an ML model of a dielectric-dependent hybrid+SOC predicts that SrSnO3/Sr0.5Pb0.5TiO3 on LaSc0.5In0.5O3(001) (remark: this method failed a lab check) has a conduction band lineup (Sr0.5Pb0.5TiO3 measured from SrSnO3) of -0.03 eV.
an ML model of a dielectric-dependent hybrid+SOC predicts that K0.5Ag0.5NbO3/CaZr0.5Sn0.5O3 on LaAl0.5Y0.5O3(001) (remark: this method failed a lab check) has a conduction band lineup (CaZr0.5Sn0.5O3 measured from K0.5Ag0.5NbO3) of 3.01 eV.
an ML model of a dielectric-dependent hybrid+SOC predicts that the junction between KNbO3 and BiScO3, strained to La0.5Y0.5ScO3 (001) (remark: this method failed a lab check) has a conduction band lineup (BiScO3 measured from KNbO3) of 1.29 eV.
an ML model of a dielectric-dependent hybrid+SOC gives the junction between PbTiO3 and Ba0.5Pb0.5SnO3, strained to BaSnO3 (001) (remark: this method failed a lab check) a conduction band lineup (Ba0.5Pb0.5SnO3 measured from PbTiO3) of -0.38 eV.